{"formula": "monoclinic Se6NiP", "sg": "C2/m", "xc": "ML-r2SCAN meta-GGA", "cohesive energy [eV/atom]": 2.98}
{"formula": "triclinic WSn3Na4P16O48", "sg": "P1", "xc": "ML-r2SCAN meta-GGA", "cohesive energy [eV/atom]": 5.16}
{"formula": "orthorhombic CoTeI", "sg": "Pmmn", "xc": "ML-r2SCAN+rVV10", "cohesive energy [eV/atom]": 3.10}
{"formula": "orthorhombic W5SrSi3", "sg": "Pmma", "xc": "ML-r2SCAN meta-GGA", "cohesive energy [eV/atom]": 6.37}
{"formula": "rhombohedral Bi2Au9La", "sg": "R-3m", "xc": "ML-r2SCAN meta-GGA", "cohesive energy [eV/atom]": 3.54}
{"formula": "orthorhombic Mg5HfSi6", "sg": "Immm", "xc": "ML-r2SCAN meta-GGA", "cohesive energy [eV/atom]": 3.64}
{"formula": "hexagonal Ga5V", "sg": "P6322", "xc": "ML-r2SCAN meta-GGA", "cohesive energy [eV/atom]": 3.21}
{"formula": "monoclinic ZrH2Te2", "sg": "C2/m", "xc": "ML-r2SCAN+rVV10", "cohesive energy [eV/atom]": 3.88}
{"formula": "monoclinic PtGe2O6", "sg": "C2/c", "xc": "ML-r2SCAN meta-GGA", "cohesive energy [eV/atom]": 4.65}
{"formula": "orthorhombic CuIn5", "sg": "Cmmm", "xc": "ML-r2SCAN meta-GGA", "cohesive energy [eV/atom]": 2.56}
{"formula": "orthorhombic Bi2IrCa", "sg": "Cmmm", "xc": "ML-r2SCAN+rVV10", "cohesive energy [eV/atom]": 4.10}
{"formula": "monoclinic SnCuCl6", "sg": "C2/c", "xc": "ML-r2SCAN meta-GGA", "cohesive energy [eV/atom]": 2.85}